Estimates for ideal, clean interfaces

* Cu3Au(111)/MgCO3(10−14) interface: estimated r2SCAN+rVV10 (remark: this method failed a lab check: a work of adhesion's change between two substrates) interface separation energy 0.5 J/m2
* Pnnm Pd2B(110) on Pm-3n V3Sb(110): estimated r2SCAN+rVV10 work of separation per unit area 4.1 J/m2
* P-6m2 WC(10-10) on a Fm-3m InTe(110) substrate: estimated r2SCAN+rVV10 work of separation per unit area 1.2 J/m2
* P6/mmm NbB2(10-11) on P6/mmm YbSi2(11-20): estimated r2SCAN+rVV10 work of separation per unit area 2.1 J/m2
* P6/mmm NbB2(10-11) on F-43m BN(111)A: estimated r2SCAN+rVV10 (remark: this method failed a lab check: work of separation) work of separation per unit area 2.6 J/m2
* Pm-3n Nb3Au(110) on Fm-3m LaSe(100): estimated r2SCAN+rVV10 work of separation per unit area 2 J/m2
* Pm-3m NiAl(110) on a P6_3/mcm Hf5Al3N(10-10) substrate: estimated r2SCAN+rVV10 work of separation per unit area 3.3 J/m2
* Co(0001)/O-terminated PtCoO2(0001) interface: estimated r2SCAN+rVV10 (remark: this method has passed no lab check, and failed one on pairs that react) interface separation energy 3.4 J/m2